Compound; Space group; Case; Functional; Remark; Result
ordered Ca3BiAs0.5P0.5; P21/c; Bi_As defect; ML-r²SCAN+rVV10 with HSE06 band edges; further charges may be stable; (1+/0) CTL above the VBM 0.14 eV
Cs2Mn3Cu5F12; Cm; -; ML-r²SCAN, quasi-harmonic to first order; -; mean linear thermal expansion coefficient at 300 K from r2SCAN 21.3 10⁻⁶/K
Rh (111) coating on HfC (001) (rock salt type); -; -; ML-r²SCAN+rVV10; this method failed a lab check; interface separation energy 3.62 J/m^2
Sr2SiGe2Pd6O20; P1; -; ML-HSE06; -; estimated band gap 2.30 eV